Machine-learning estimates, not calculations

According to ML-estimated HSE06, La replacing a Hf atom paired with an extra, interstitial N atom in baddeleyite-type HfO2 (remark: shallow levels aren't counted) has a E_C − ε(+2/+1) of 4.45 eV. According to ML-estimated HSE06, a vacancy of Si next to interstitial Cu in silicon (remark: shallow levels aren't counted) has a CBM-referenced depth of ε(0/-1) of 0.48 eV.